Estimates, from a fitted model

For each compound: ML-estimated band-gap energy [electron volts]; ML-estimated Debye temperature θ_D [K]; ML-estimated room-temperature thermal conductivity [W/(cm K)]; ML-estimated highest phonon frequency [cm⁻¹]
TiGeO4, 3.48, 675, 0.050, 859
Cr0.75Co0.25Cl3, 2.06, 237, 0.016, 396
EuErAgS3 (europium erbium silver sulfide), 2.02, 241, 0.012, 268
As0.1P0.9 (Cmce), 0.25, 290, 0.13, 484
Ba3MoNb0.98Ta0.02O8.5, 3.38, 323, 0.011, 922
Rb2NdTe6 (rubidium neodymium telluride), 0.97, 158, 0.0074, 177
Li5C6Se6, 2.63, 209, 0.026, 1469
AgSmSiS4, 2.93, 263, 0.0078, 527
Al1.3Cr0.7Se3 (aluminum chromium selenide), 1.58, 255, 0.018, 405
Al0.35In0.65N (aluminum indium nitride), 2.21, 494, 0.21, 726
Be1.7Ca0.3SiO4, 8.11, 857, 0.077, 1132
AgZr2YO6 (silver zirconium yttrium oxide) (P2_1/m), 3.75, 434, 0.016, 757
KGeAs, 0.88, 257, 0.022, 265
KHo2PS7 (C2/c), 2.86, 253, 0.010, 554
Mg0.21Zn0.79O, 3.70, 452, 0.17, 595
SrLi2SnSe4 (strontium lithium tin selenide), 2.25, 219, 0.014, 339